crystal  space group  system  method  remark  result
HgAl4  P21/m  (001) surface  ML-r²SCAN  -  H₂O adsorption energy using the regularized-restored SCAN (r²SCAN) functional -0.16 eV
PN (phosphorus mononitride)  P3m1  -  ML-r²SCAN  without LO-TO splitting  maximum zone-center phonon frequency (no LO-TO splitting) 1119 cm^-1
GaNbSbO₅  P3̄m1  (022̄1) face  ML-r²SCAN  -  surface energy γ 0.34 J/m2
Fm3̄m barium telluride (100)/P4₂/nmc hafnium oxide (001) heterojunction  -  -  ML-r²SCAN+rVV10 with HSE06 band edges  -  valence-band edge of the film above that of the substrate 3.66 eV